Crystal & Space group & Functional & Inverse volume compressibility [GPa] \\
\hline
Ca2Lu2O5 & C2/m & ML-r²SCAN+U & 123 \\
K2Li2ZrS4 & C2/m & ML-r²SCAN & 39 \\
SrMg4Cu & Pmma & ML-r²SCAN & 35 \\
In2Bi3Rh3Se4S4 & P-3m1 & ML-r²SCAN & 39 \\